Machine-learning estimates, not calculations

{"formula": "Fm-3m PtSn2(110) on F-43m BP(110)", "xc": "ML-predicted r²SCAN+rVV10", "remark": "this method failed a lab check: work of separation", "work of separation W_sep [J m-2]": 1.76}
{"formula": "rhombohedral RbSmS2 (0001) covered by cubic PbTe (111)", "xc": "ML-predicted r²SCAN+rVV10", "work of separation W_sep [J m-2]": 0.55}
{"formula": "tetragonal FePd (101) covered by monoclinic MoO2 (10-1)", "xc": "ML-predicted r²SCAN+rVV10", "work of separation W_sep [J m-2]": 1.73}
{"formula": "trigonal Ge2As2Te5 (0001) covered by β-DyH2 (111)", "xc": "ML-predicted r²SCAN+rVV10", "remark": "this method failed a lab check: work of separation", "work of separation W_sep [J m-2]": 1.04}
{"formula": "Ir (111)/Ni2B (112) (CuAl2 structure) stack", "xc": "ML-predicted r²SCAN+rVV10", "remark": "this method has passed no lab check, and failed one on pairs that react", "work of separation W_sep [J m-2]": 4.54}
{"formula": "Y(0001) on Y2SiO5(001) (X2 oxyorthosilicate structure)", "xc": "ML-predicted r²SCAN+rVV10", "remark": "this method failed a lab check: a work of adhesion's change between two substrates", "work of separation W_sep [J m-2]": 1.52}
{"formula": "chalcopyrite AgGaTe2 (110) covered by rhombohedral KTbS2 (10-14)", "xc": "ML-predicted r²SCAN+rVV10", "work of separation W_sep [J m-2]": 0.44}
{"formula": "orthorhombic InOF (101) covered by cubic CoSi (110)", "xc": "ML-predicted r²SCAN+rVV10", "remark": "this method failed a lab check: work of separation", "work of separation W_sep [J m-2]": 1.53}
{"formula": "cubic YH2 (111) covered by tetragonal CoPt (100)", "xc": "ML-predicted r²SCAN+rVV10", "work of separation W_sep [J m-2]": 2.83}
{"formula": "monoclinic As2Te3 (201) covered by B1 LiF (100)", "xc": "ML-predicted r²SCAN+rVV10", "work of separation W_sep [J m-2]": 0.19}
{"formula": "TiO2 (101) [I41/amd] covered by rhombohedral Al2O3 (01-12)", "xc": "ML-predicted r²SCAN+rVV10", "work of separation W_sep [J m-2]": 1.16}
{"formula": "InSe (0001) [P-6m2] covered by orthorhombic AgCuS (100)", "xc": "ML-predicted r²SCAN+rVV10", "work of separation W_sep [J m-2]": 0.24}
{"formula": "tetragonal GeO2 (100) covered by rhombohedral Ti2O3 (11-20)", "xc": "ML-predicted r²SCAN+rVV10", "remark": "this method failed a lab check: work of separation", "work of separation W_sep [J m-2]": 2.99}
{"formula": "tetragonal WO3 (001) covered by tetragonal Sr2TiO4 (001)", "xc": "ML-predicted r²SCAN+rVV10", "work of separation W_sep [J m-2]": 0.46}
{"formula": "cubic Co2MnSi (111) covered by face-centered cubic Al (111)", "xc": "ML-predicted r²SCAN+rVV10", "work of separation W_sep [J m-2]": 4.07}
{"formula": "orthorhombic PdSi (011) covered by cubic HfW2 (100)", "xc": "ML-predicted r²SCAN+rVV10", "work of separation W_sep [J m-2]": 4.38}
{"formula": "tetragonal BaNb7O9 (001) covered by 3C-Ag (111)", "xc": "ML-predicted r²SCAN+rVV10", "work of separation W_sep [J m-2]": 1.09}
{"formula": "cubic ZnSe (110) covered by tetragonal Ba3In2O6 (001)", "xc": "ML-predicted r²SCAN+rVV10", "work of separation W_sep [J m-2]": 0.49}
{"formula": "P63/mmc Pt2B(10-10) on P63/mmc ScAl3C3(0001)", "xc": "ML-predicted r²SCAN+rVV10", "remark": "this method failed a lab check: work of separation", "work of separation W_sep [J m-2]": 2.75}
{"formula": "cubic YN (100) covered by tetragonal Sn (100)", "xc": "ML-predicted r²SCAN+rVV10", "remark": "this method failed a lab check: work of separation", "work of separation W_sep [J m-2]": 0.94}
{"formula": "P-3m1 BaMg2Sb2(10-11) on P-3m1 SrMg2N2(0001)", "xc": "ML-predicted r²SCAN+rVV10", "work of separation W_sep [J m-2]": 0.75}
{"formula": "orthorhombic BaAg2 (011) covered by cubic HfRu (110)", "xc": "ML-predicted r²SCAN+rVV10", "work of separation W_sep [J m-2]": 1.97}
{"formula": "B2 NdZn (100) covered by cubic LuRh2 (100)", "xc": "ML-predicted r²SCAN+rVV10", "work of separation W_sep [J m-2]": 3.68}
{"formula": "face-centered cubic Pb (100) covered by tetragonal TaAs (001)", "xc": "ML-predicted r²SCAN+rVV10", "work of separation W_sep [J m-2]": 0.9}